# Approximate values from a learned model for possibly hypothetical materials

[ML-r2SCAN] B₂Hf₂O₉Zn₂ [C2/c, No. 15]: effective mass of a hole (m*_h) = 3.07 m_0
[ML-r²SCAN+rVV10] GeTeS (2L) (remark: this method failed a lab check): reversible work of separation per unit interface area = 0.265 J/m2